Estimates only: a machine-learned model predicted what each named method would give, and no value below is a calculation or measurement. Some random noise has been added.

The estimated HSE06 data give the E_bind (positive = bound) for neutral defects for substitutional magnesium on the silicon site complexed with substitutional gallium on the silicon site in zinc-blende SiGe (chemically ordered alloy) as 0.1 eV.
Evaluating the total association energy (energy released when the vacancy and all dopants come together, all species neutral) for the Sn2V complex in diamond-cubic germanium (Fd-3m) with estimated HSE06 gives about 1.5 eV.
Evaluating the binding energy of the added interstitial for the complex formed when an interstitial sulfur atom joins a vacancy decorated with one N on adjacent substitutional sites in silicon-I (remark: all defects neutral) with estimated HSE06 gives about 5.1 eV.
Next is Ni_Ge–Hf_i in diamond-cubic germanium, where estimated HSE06 puts the association energy (positive = bound) for neutral pair from neutral constituents at 2.2 eV.
Question: For Pd on Si's site next to interstitial Fe in diamond cubic Si (Fd-3m), what is the association energy (neutral pair from neutral constituents, positive means attraction) in estimated HSE06? Answer: 1.8 eV.
Estimated HSE06 puts the pairing energy (neutral pair from neutral constituents, positive means attraction) for substitutional silver adjacent to substitutional scandium (Ag_Si–Sc_Si) in diamond cubic Si at about 1.9 eV.
Question: For a monovacancy with one B substituted in its first shell in α-germanium with an interstitial aluminum atom attached, what is the trapping energy (energy released when the neutral cluster binds one more neutral interstitial) in estimated HSE06? Answer: 6.0 eV.
Note on F<sub>Si</sub>–Pt<sub>i</sub> in zinc-blende Si<sub>0.5</sub>Ge<sub>0.5</sub> (long-range-ordered alloy): binding energy (positive if they attract) (between neutral defects) with estimated HSE06 is about 2.76 eV.
[estimated HSE06] The pair binding energy (neutral pair from neutral constituents, positive means attraction) for a substitutional vanadium impurity paired with gold at an interstitial site in diamond-cubic germanium (#227) is 1.93 eV.
Property: pairing energy (energy cost of separating the pair) for neutral pair from neutral constituents; system: Si-site Al complexed with Ge-site N in zinc blende Si0.5Ge0.5 (F-43m, ordered alloy); estimated HSE06 value: 2.1 eV.
Based on estimated HSE06, the binding energy of the added interstitial for the defect in diamond cubic Si (Fd-3m) made by adding a single fluorine interstitial to a vacant site bordered by two Be in substitutional positions (remark: all defects neutral) is estimated at 3.31 eV.
What does estimated HSE06 give for the binding energy (positive if they attract) (between neutral defects) of Ru$_\text{i}$-Sn$_\text{Si}$ in zinc-blende SiGe (F$\bar{4}$3m, no. 216, ordered alloy)? about 0.2 eV.
Estimated binding energy E_b (positive means attraction) for neutral pair from neutral constituents for a vanadium interstitial defect neighboring C at a substitutional site in Si (estimated HSE06): 0.36 eV.
The estimated HSE06 data give the binding energy E<sub>b</sub> (neutral pair from neutral constituents, positive means attraction) for the Sc<sub>i</sub>–Fe<sub>i</sub> complex in zinc-blende Si<sub>0.5</sub>Ge<sub>0.5</sub> (F-43m, ordered alloy phase) as 1.66 eV.
Estimated HSE06 | nickel on a lattice site adjacent to sulfur on a lattice site in Ge | binding energy of the complex (neutral defects, isolated defects minus complex) | about 1.94 eV
Going by estimated HSE06, the overall binding energy for a monovacancy with one Mg and three Sn substituted in its first shell in diamond cubic Si (Fd-3m) (remark: all defects neutral) should be 4.1 eV.
Checked the estimated HSE06 interstitial trapping energy for the Zn2V complex in Ge with the silver interstitial attached (remark: all defects neutral) and got about 3.2 eV.
Result for the Na–N complex (Na_i–N_i) in α-Ge, estimated HSE06 level, binding energy of the complex for neutral defects (positive if bound): 1.4 eV.
